formula & theory & remark & volumetric mass density [g/cc] \\
\hline
amorphous Hf70Si18Ge12 oxide & ML-r²SCAN+rVV10 & a learned potential made the glass & 7.5 \\
amorphous Si86N14 oxynitride with 7% N & ML-r²SCAN+rVV10 & a learned potential made the glass & 2.4 \\
La0.69Al0.14Ti0.13Nb0.04Ox glass & ML-r²SCAN+rVV10 & a learned potential made the glass & 5.7 \\
Al0.54Sr0.46Ox glass & ML-r²SCAN+rVV10 & a learned potential made the glass & 3.7 \\
amorphous Co41Ti36Si23 oxide & ML-r²SCAN+rVV10 & a learned potential made the glass & 3.9 \\
Te0.62S0.21Ge0.17 glass & ML-r²SCAN+rVV10 & a learned potential made the glass & 4.9 \\
amorphous Ba67Zr33 oxide & ML-r²SCAN+rVV10 & a learned potential made the glass & 5.3 \\
Zn0.42Mg0.38Hf0.2Ox glass & ML-r²SCAN+rVV10 & a learned potential made the glass & 5.8 \\
glassy Fe0.69P0.17Si0.14 & ML-r2SCAN meta-GGA & a learned potential made the glass & 6.8 \\
glassy Si0.38Fe0.35Mn0.27 & ML-r2SCAN meta-GGA & a learned potential made the glass & 6.1 \\
Hf0.3Sc0.29Ta0.22Al0.19Ox glass & ML-r²SCAN+rVV10 & a learned potential made the glass & 6.7 \\
amorphous La53B33Zr14 oxide & ML-r²SCAN+rVV10 & a learned potential made the glass & 5.3 \\
glassy Sr0.54Al0.32Sc0.14 & ML-r2SCAN meta-GGA & a learned potential made the glass & 3.0 \\
hafnium silicon yttrium oxynitride glass (Hf0.68Si0.22Y0.1O1.037N0.609) & ML-r²SCAN+rVV10 & a learned potential made the glass & 8.0 \\
Hf0.58Al0.33In0.09Ox glass & ML-r²SCAN+rVV10 & a learned potential made the glass & 7.6 \\
glassy Ni0.71Mg0.29 & ML-r2SCAN meta-GGA & a learned potential made the glass & 6.4 \\
Sn0.56Zr0.25In0.19Ox glass & ML-r²SCAN+rVV10 & a learned potential made the glass & 6.3 \\
silicon magnesium oxynitride glass (Si0.65Mg0.35O1.061N0.393) & ML-r²SCAN+rVV10 & a learned potential made the glass & 2.8 \\
amorphous Si85Sn9Ti6 oxide & ML-r²SCAN+rVV10 & a learned potential made the glass & 2.6 \\
amorphous Mo86W14 oxide & ML-r²SCAN+rVV10 & a learned potential made the glass & 4.7 \\
Al0.56Ba0.18Mg0.16Si0.1Ox glass & ML-r²SCAN+rVV10 & a learned potential made the glass & 3.5 \\
amorphous Al45Ag34Sn21 oxide & ML-r²SCAN+rVV10 & a learned potential made the glass & 5.4 \\
glassy Hf0.5B0.26Au0.24 & ML-r2SCAN meta-GGA & a learned potential made the glass & 13.9 \\
lanthanum hafnium oxynitride glass (La0.86Hf0.14O1.389N0.121) & ML-r²SCAN+rVV10 & a learned potential made the glass & 6.6 \\